# ML estimates for real and hypothetical materials (not first-principles results)

ML-r2SCAN run on hexagonal Ga4In2O9 in P6_3/mcm, No. 193 finished: K0 = 198 GPa
ML-r²SCAN+rVV10 with HSE06 band edges run on InAl2As3 in Cc, Zn on In's site, in the growth that favours it most (remark: further charges may be stable) finished: formation energy (EF = Eg/2) = -0.10 eV
an ML model of a learned potential run on a-As18Ge24Se39Te19 finished: ρ = 4.53 g cm⁻³
ML-r²SCAN+U run on Ca2UMnNb2Bi2O14 in P-1 finished: conduction-band effective mass = 15.2 mₑ